Estimates, from a fitted model

Columns: ML-estimated Debye temperature [K]; ML-estimated formation enthalpy [eV atom⁻¹]; ML-estimated melting point [kelvins]; ML-estimated compression modulus [gigapascals]; ML-estimated volume per atom [Å³]
KSb2Rh2, 194, -0.53, 1323, 39.4, 24
Ti2CSe, 621, -1.21, 2540, 172, 13.4
FeHfSb, 291, -0.50, 1800, 126, 18.4
Sc2SO, 540, -2.65, 2343, 140, 14.1
Dy-V-Al compound DyV6Al6, 518, -0.31, 1738, 130, 15.7
Mo4Re2Hf8, 263, -0.25, 2171, 169, 18.9
La(GaMo)2, 259, -0.33, 1602, 110, 19.4
Ni-Al-In compound NiAl2In, 365, -0.34, 1078, 97, 16.5